Estimated by a model fitted to DFT

{"formula": "TiN (100) [Fm-3m]/VB2 (10-12) [P6/mmm]", "xc": "ML-r²SCAN+rVV10", "work of separation (WoS) [J/m^2]": 3.49}
{"formula": "SrPd2 (100) [Fd-3m]/VTc (110) [Pm-3m]", "xc": "ML-r²SCAN+rVV10", "work of separation (WoS) [J/m^2]": 3.06}
{"formula": "Rh2P (100) [Fm-3m]/Ca2Si (001) [Pnma]", "xc": "ML-r²SCAN+rVV10", "remark": "this method failed a lab check: work of separation", "work of separation (WoS) [J/m^2]": 3.42}
{"formula": "V3Sb (110) [Pm-3n]/GeAsSe (001) [Pnna]", "xc": "ML-r²SCAN+rVV10", "remark": "this method failed a lab check: work of separation", "work of separation (WoS) [J/m^2]": 3.52}
{"formula": "CoSi2 (110) [Fm-3m]/Ba3SnO (100) [Pm-3m]", "xc": "ML-r²SCAN+rVV10", "work of separation (WoS) [J/m^2]": 2}
{"formula": "YAlO3 (001) [Pnma]/Sr3BiN (110) [Pm-3m]", "xc": "ML-r²SCAN+rVV10", "work of separation (WoS) [J/m^2]": 0.98}
{"formula": "Ru5Si3 (010) [Pbam]/NdCd (110) [Pm-3m]", "xc": "ML-r²SCAN+rVV10", "work of separation (WoS) [J/m^2]": 3.6}
{"formula": "ZrAl3 (001) [I4/mmm]/Mo3Ge (100) [Pm-3n]", "xc": "ML-r²SCAN+rVV10", "work of separation (WoS) [J/m^2]": 3.58}
{"formula": "TiC (100) [Fm-3m]/Cs2P3 (001) [Fmmm]", "xc": "ML-r²SCAN+rVV10", "remark": "this method failed a lab check: work of separation", "work of separation (WoS) [J/m^2]": 0.31}
{"formula": "MnAs (10-10) [P63/mmc]/Mo (111) [Im-3m]", "xc": "ML-r²SCAN+rVV10", "work of separation (WoS) [J/m^2]": 2.95}
{"formula": "Sb (0001) [R-3m]/HoHg (100) [Pm-3m]", "xc": "ML-r²SCAN+rVV10", "work of separation (WoS) [J/m^2]": 1.89}
{"formula": "P-3m1 ZrTe2(0001) on P4/mmm FeNi(001)", "xc": "ML-r²SCAN+rVV10", "work of separation (WoS) [J/m^2]": 1.08}